Estimated by a model fitted to DFT

[surrogate r2SCAN+rVV10] tetragonal WSi2(001)/tetragonal Dy2O2Te(101) junction (remark: this method failed a lab check: work of separation): work of separation = 1.43 J/m²